Estimates for ideal, clean interfaces

| crystal | theory | remark | result |
|---|---|---|---|
| I4/mmm In (101) on top of Pm-3m SrMg (100) | estimated r2SCAN+rVV10 | - | separation work 1.48 J/m² |
| P-6m2 MoP (0001) on top of Fm-3m TiC (100) | estimated r2SCAN+rVV10 | - | separation work 4.18 J/m² |
| I4/mcm CoSn2 (101) on top of P63/mmc V2AlC (10-10) | estimated r2SCAN+rVV10 | - | separation work 1.86 J/m² |
| Pt(111) on ZnTiO3(10−14) (ilmenite structure) | estimated r2SCAN+rVV10 | this method failed a lab check: a work of adhesion's change between two substrates | ideal work of separation (W_sep) 1.19 J/m² |
| Pnma IrGe (001) on top of P63/mmc BaNiO3 (10-10) | estimated r2SCAN+rVV10 | this method failed a lab check: work of separation | separation work 1.29 J/m² |
| P63/mcm Ti5Si3 (0001) on top of Fm-3m Pt (111) | estimated r2SCAN+rVV10 | - | separation work 5.52 J/m² |
| Fm-3m DyH2(110) on I4/mmm ZrH2(101) | estimated r2SCAN+rVV10 | - | separation work 1.53 J/m² |
| F-43m ZnS(111)A on I4/mmm Bi2O2Se(101) | estimated r2SCAN+rVV10 | - | separation work 0.63 J/m² |
| P21/m HfTe3(001) on I4/mmm WSi2(001) | estimated r2SCAN+rVV10 | - | separation work 0.91 J/m² |
| Cu3Au(111) on WO2(100) (tugarinovite structure) | estimated r2SCAN+rVV10 | this method has passed no lab check, and failed one on pairs that react | ideal work of separation (W_sep) 1.47 J/m² |
| Pm-3n Nb3Ge(100) on F-43m BN(100) | estimated r2SCAN+rVV10 | this method failed a lab check: work of separation | separation work 4.12 J/m² |
| R-3m RbErO2(10-14) on P-3m1 La2O3(0001) | estimated r2SCAN+rVV10 | - | separation work 1 J/m² |
| P63/mmc BaNiO3 (10-10) on top of Pbam Ca2SnO4 (010) | estimated r2SCAN+rVV10 | - | separation work 1.68 J/m² |
| Fm-3m Li3Sb(100) on Pm-3m RbCaF3(100) | estimated r2SCAN+rVV10 | - | separation work 1.12 J/m² |
| Pca21 ZrO2 (100) on top of Fm-3m Ar (110) | estimated r2SCAN+rVV10 | - | separation work 0.2 J/m² |
| Pm-3n Nb3Au (100) on top of P63/mcm Ti5Si3 (10-10) | estimated r2SCAN+rVV10 | - | separation work 4.02 J/m² |